Rough figures, taken from calculations and perturbed at random.

The approximate r²SCAN+rVV10 with HSE06 band edges number for the valence band discontinuity ΔEv (positive if higher in TlSbTe2) of R-3m TlSbTe2(0001) on Fd-3m Si(111) is about 0.07 eV.
Within the approximate r²SCAN+rVV10 with HSE06 band edges approximation, the valence band discontinuity ΔEv (positive if higher in GaN) for the cubic GaN (110)/LaTaO4 (100) interface takes the value about 1.6 eV.
Here the valence band discontinuity ΔEv (positive if higher in BaZrO3) for the BaZrO3 (100)/rhombohedral InSe (0001) interface is given by approximate r²SCAN+rVV10 with HSE06 band edges as -0.63 eV.
If approximate r²SCAN+rVV10 with HSE06 band edges is used for F-43m ZnSe(100) on Cmcm BaZnOS(010), the resulting valence band discontinuity ΔEv (positive if higher in ZnSe) is about 1.4 eV.
